{"compound": "AuCo2S2", "space_group": "No. 139", "method": "ML-DFT (r2SCAN)", "reflectance (λ = 450 nm) [%]": 42.1}
{"compound": "BaO", "space_group": "No. 194", "system": "(0001) surface", "method": "ML-r²SCAN+rVV10", "estimated E_g(surface) [eV]": 2.33}
{"compound": "Gd4Y6Co5Se5", "space_group": "No. 69", "method": "ML-DFT (r2SCAN)", "minimum Drude plasma frequency over polarization directions [eV]": 1.07}
{"compound": "Mn3CrSe8", "space_group": "No. 5", "method": "ML-DFT (r2SCAN)", "mass per unit volume [g/cm^3]": 5.33}